# Surrogate-model predictions for real and hypothetical materials (not calculations)

Calculations on TaTiSb in I4/mmm with ML-DFT (r2SCAN) yield a worst-axis resistivity scaling figure of merit ρ$_0$ × λ of 37.4 ×10⁻¹⁶ Ω m². Calculations on Co$_2$RhZnS in P4/mmm with ML-DFT (r2SCAN) yield a worst-axis resistivity scaling figure of merit ρ$_0$ × λ of 36.4 ×10⁻¹⁶ Ω m². With ML-DFT (r2SCAN), we obtain for Ru₃HoB₂ in #127 a worst-axis resistivity scaling figure of merit ρ$_0$ × λ of 14.5 ×10⁻¹⁶ Ω m². With ML-DFT (r2SCAN), we obtain for Ti2TaGaC in P4/mmm a worst-axis resistivity scaling figure of merit ρ$_0$ × λ of 40.6 ×10⁻¹⁶ Ω m². Calculations on SrTmSi$_3$ in Cmcm with ML-DFT (r2SCAN) yield a worst-axis resistivity scaling figure of merit ρ$_0$ × λ of 37.6 ×10⁻¹⁶ Ω m². Calculations on Ca2Au7Al in P-4m2 with ML-DFT (r2SCAN) yield a worst-axis resistivity scaling figure of merit ρ$_0$ × λ of 19.4 ×10⁻¹⁶ Ω m². Calculations on Rh$_3$Cu$_2$Pt$_3$ in Immm with ML-DFT (r2SCAN) yield a worst-axis resistivity scaling figure of merit ρ$_0$ × λ of 12.1 ×10⁻¹⁶ Ω m². With ML-DFT (r2SCAN), we obtain for SrGaAgSn$_2$ in I$\bar{4}$m2 a worst-axis resistivity scaling figure of merit ρ$_0$ × λ of 42.4 ×10⁻¹⁶ Ω m². Calculations on LaMn$_{10}$Ge$_2$ in Amm2 with ML-DFT (r2SCAN) yield a worst-axis resistivity scaling figure of merit ρ$_0$ × λ of 53 ×10⁻¹⁶ Ω m². With ML-DFT (r2SCAN), we obtain for TaSi6WAuC in R-3m a worst-axis resistivity scaling figure of merit ρ$_0$ × λ of 51 ×10⁻¹⁶ Ω m². Calculations on LaBaZn$_2$ in P2$_1$/m with ML-DFT (r2SCAN) yield a worst-axis resistivity scaling figure of merit ρ$_0$ × λ of 38.3 ×10⁻¹⁶ Ω m². Calculations on MnZnSbGa in P-4m2 with ML-DFT (r2SCAN) yield a worst-axis resistivity scaling figure of merit ρ$_0$ × λ of 58 ×10⁻¹⁶ Ω m².